| compound | symmetry | case | method | result |
|---|---|---|---|---|
| Zr6PdRh | I4/mmm | - | ML-r²SCAN | resistivity–mean free path product (ρλ) 14.1 ×10⁻¹⁶ Ω m² |
| Y2IrAgZn4 | P-4m2 | - | ML-r²SCAN | solar absorptivity of the opaque material 37.8 % |
| Tl2SrGeS4 | I-4 | - | ML-r²SCAN | c_V(298 K) 0.265 kJ/(kg K) |
| NbV3Ni5Rh6 | P-6m2 | - | ML-r²SCAN | reflectance at a wavelength of 450 nm 67.7 % |
| BeSnN2 | I-42d | - | ML-HSEsol, of the electrons alone, at long wavelengths | refractive index 2.41 |
| Y2Rh3Zn | R-3m | - | ML-r²SCAN | Young's modulus of elasticity 127 GPa |
| Ti9Zn7Ga14Ag3 | C2/m | - | ML-r²SCAN | ħω_p (max) 3.39 eV |
| YPtAl6 | P4/mmm | - | ML-r²SCAN | transverse elastic wave velocity v_t 3.21 km s⁻¹ |
| AuNb2Fe | Cmcm | - | ML-r²SCAN | resistivity scaling figure of merit ρλ for the best axis 12.7 ×10⁻¹⁶ Ω m² |
| Be3Bi2PSe3S7 | C2/c | - | ML-HSE | predicted direct band gap with SOC 1.19 eV |
| TiN(100)/InGaN2(100) [wurtzite (11-20)] interface | - | - | ML-r²SCAN+rVV10 | interfacial dipole -1.27 eV |
| Si2N2O(110)/BaZnF4(010) interface | - | - | ML-r²SCAN+rVV10 | interfacial dipole 1.69 eV |
| C16H30Al2Rb2O2 | P-1 | - | ML-r²SCAN+rVV10 shifted to the HSE06 gap | refractive index n (λ → ∞) 1.63 |
| La2AuZn16 | R3m | - | ML-r²SCAN | ΔH_f (incl. SOC) -0.30 eV/atom |
| Ga2Mg17 | R-3m | - | ML-r²SCAN | Young's modulus of elasticity 57 GPa |
| Ce5InGeSb4Pd | Cmmm | - | ML-r²SCAN | Im(ε) at 633 nm 14.3 |
| Cu3TeO3Cl | R3m | - | ML-r²SCAN | total integrated IR intensity 2635 km/mol |
| Cu3V2HfS6 | C2/m | - | ML-r²SCAN | spin polarization at the Fermi level 57 % |
| Ag6U5O12(SbO4)4 | P-1 | - | ML-r²SCAN | E(VB) − E(VB−1) 0.029 eV |
| Cu3Ge(001)/Hf2InN(0001) [P63/mmc] interface | - | - | ML-r²SCAN+rVV10 | work function difference (Cu3Ge minus Hf2InN) -0.11 eV |
| PdAg8Au3 | P2/m | (301) surface | ML-r²SCAN | mean of the two principal surface stresses (tension positive) 1.45 N/m |
| PbCaBr4 | C2/m | - | ML-r²SCAN shifted to the HSE06 gap with spin–orbit coupling | refractive index n_c at 589 nm 2.10 |
| PtPd5Au4 | P4/mmm | - | ML-r²SCAN | interband ε_2 at 2 eV 16.1 |
| BaCoGa3 | Pm-3m | - | ML-r²SCAN | reflectance at a wavelength of 633 nm 51.9 % |
| ZnZrO3 | Cm | evaluated at temperature T = 300 K | ML-r²SCAN | median phonon scattering time for heat-carrying modes 10.2 ps |
| CsDyS2 | R-3m | - | ML-r²SCAN+rVV10 | valence-band hole effective mass within the ab plane 0.67 m₀ |
| TaZrMoCu | Amm2 | - | ML-r²SCAN | colour parameter L* 79.9 |
| Pm(0001)/Cu2CdSiS4(010) interface | - | - | ML-r²SCAN+rVV10 | shortest nearest-neighbour distance across the interface 2.70 Å |
| CaNbF6 | C2 | - | ML-r²SCAN | volume 17.5 Å³/atom |
| Mg2GeRu2 | Cmmm | - | ML-r²SCAN | reflectance at a wavelength of 650 nm 50.7 % |
| Na7Sb6Te8As3 | Pna21 | - | ML-r²SCAN+rVV10 | pressure coefficient of the band gap dE_g/dP -53 meV/GPa |
| NbRhNiAs | P21 | - | ML-r²SCAN+rVV10 | site magnetic moment (max.) 0.339 μ_B |